Learned estimates of DFT results:

Crystal  Symmetry  System  Functional  Remark  Result
CaYMg14  P-6m2  (20-21) slab  ML-r2SCAN  -  work function 3.52 eV
zinc blende PdC  -  point defect Na_i  an ML model of the study of a defect (r2SCAN, against HSE06's band edges)  further charges may be stable  defect's formation energy in mid-gap, under the growth that favours it 2.53 eV
β-Ga1.25Al0.75O3/β-AlGaO3 on β-AlIn0.25Ga0.75O3(001)  -  -  an ML model of a dielectric-dependent hybrid + SOC  this method failed a lab check  hole barrier from the first layer into the second 0.06 eV
amorphous aluminum-iridium-boron (47 at.% Al, 35 at.% Ir and 18 at.% B)  -  -  ML-r2SCAN  a learned potential made the glass  formation energy -0.52 eV/atom
Th5Se4  R-3m  -  ML-r2SCAN+rVV10  -  shear modulus 31.8 GPa
V3Pt on AlN(10-10)  -  -  ML-r2SCAN with HSE06 band edges  this method failed a lab check  electron barrier 2.63 eV
GaAs(110) with a PtSn overlayer  -  -  ML-r2SCAN with HSE06 band edges  this method failed a lab check  electron barrier 0.76 eV
ordered Cd0.5Hg0.5S  I-42d  (102) slab  ML-r2SCAN  -  ionization energy 6.02 eV
bilayer MoCu2Se4  -  -  ML-r2SCAN+rVV10  this method failed a lab check  work of separation 0.316 J/m²
YNb2O6F  Imma  (110) slab  ML-r2SCAN  -  ionization energy 7.37 eV
K2NbCl4Br2  C2/m  -  ML-r2SCAN+rVV10  -  predicted band gap 0.51 eV
Hf6Fe10Si3Ge7  P21/m  -  ML-r2SCAN  -  phonon-limited resistivity at 300 K 131 μΩ cm
Pd7InBi13  R3  -  ML-r2SCAN  -  plasma frequency 3.33 eV
KAgGa2O4  P-3m1  -  ML-r2SCAN  -  bulk modulus 140 GPa
CsK3Mg4Sb4  Pbcn  -  ML-r2SCAN  -  electronic permittivity by r2SCAN 6.85
TaCoFe4O8  R3m  300 K  ML-r2SCAN+U  -  isotopically pure lattice thermal conductivity 7.6 W/(m K)